RaCaZnInAsP2 in P1
functional: ML-r2SCAN+rVV10 and r2SCAN
size of hydrostatic d: 5.88 pC/N

Ca4Al6O12Se in I-43m
functional: ML-r²SCAN
size of hydrostatic d: 0.00 pC/N

BaHgAuGeSe4 in C2
functional: ML-r2SCAN+rVV10 and r2SCAN
size of hydrostatic d: 2.88 pC/N

TiV3O8 in P1
functional: ML-r2SCAN+U and HSE06
size of hydrostatic d: 2.03 pC/N

ZnGaAlS4 in I-4
functional: ML-r²SCAN
size of hydrostatic d: 0.03 pC/N

CsLi2SbS4 in I-42m
functional: ML-r2SCAN+rVV10 and r2SCAN
size of hydrostatic d: 0.00 pC/N

Ca5In4Te4S7 in P3
functional: ML-r2SCAN+rVV10 and r2SCAN
size of hydrostatic d: 4.46 pC/N

HfNb(PO4)3 in R3c
functional: ML-r²SCAN
size of hydrostatic d: 0.59 pC/N